Values estimated by a neural network for known or invented materials

[ML-r²SCAN] monoclinic SrScZn₂W in Pm, No. 6: plasma energy ħω_p = 3.1 eV
[ML-r²SCAN] tetragonal ScTi₂Pd₉ in P4/mmm, No. 123: plasma energy ħω_p = 3.1 eV